These calculated values have been blurred a little, so none is exact

[approximate r2SCAN] La2O3, Ga_i(+1), hexagonal: migration enthalpy (within the (0 0 1) plane) = 1.61 eV
[approximate r2SCAN] WS2, interstitially diffusing Ga in the +1 charge state, bulk 2H (remark: r2SCAN's barrier changed by -0.15 eV from the smaller supercell to the larger, so it may not be converged in the cell's size): migration barrier (within the (0 0 1) plane) = 1.49 eV